Q: What does ML-r2SCAN meta-GGA give for BiIr3LuN4Y3 in I-4m2, no. 119?
A: The E-modulus is 177 GPa.

Task: estimate the ML-r²SCAN+rVV10 result for CoHfZn in Cmcm, no. 63.
Answer: E-modulus 199 GPa

Q: What does ML-r²SCAN+U+rVV10 give for Cu2F10PV3 in P-3m1, no. 164?
A: The E-modulus is 47.6 GPa.

Q: What does ML-r²SCAN+rVV10 give for La5IrO4 in P1?
A: The E-modulus is 97 GPa.

Task: estimate the ML-r2SCAN meta-GGA result for LaRh3S7 in R-3c, no. 167.
Answer: E-modulus 113 GPa

Task: estimate the ML-r2SCAN meta-GGA result for CaGaPt2Si in P4/nmm, no. 129.
Answer: E-modulus 69 GPa

Q: What does ML-r²SCAN+rVV10 give for Pd2TaS3 in P21/m?
A: The E-modulus is 49.5 GPa.

Q: What does ML-r2SCAN meta-GGA give for Mo12TaTiZr2 in P4/mmm, no. 123?
A: The E-modulus is 235 GPa.

Task: estimate the ML-r2SCAN meta-GGA result for AuCu6Rh in P4/mmm, no. 123.
Answer: E-modulus 139 GPa

Task: estimate the ML-r²SCAN+U result for Ge2O4Ti in Fd-3m, no. 227.
Answer: E-modulus 65 GPa

Q: What does ML-r2SCAN meta-GGA give for RbSbP2S6 in P21?
A: The E-modulus is 21.1 GPa.

Task: estimate the ML-r2SCAN meta-GGA result for CoCuGa2 in P4/mbm, no. 127.
Answer: E-modulus 149 GPa

Q: What does ML-r²SCAN+U give for CoNO16Pb14 in P4/mmm, no. 123?
A: The E-modulus is 47.4 GPa.

Q: What does ML-r2SCAN meta-GGA give for Y3O4Cl in C2/m?
A: The E-modulus is 102 GPa.

Q: What does ML-r²SCAN+U give for Al8Mn4O32Te3W in P1, no. 1?
A: The E-modulus is 269 GPa.

Task: estimate the ML-r2SCAN meta-GGA result for La2N2V2Zn in R3, no. 146.
Answer: E-modulus 126 GPa